# Estimates from a network trained on simulations for materials that may not exist (not calculations)

1. BiOBr monolayer contacted by PtTe2: ML-r²SCAN+rVV10 unrelaxed work of separation 0.22 J/m²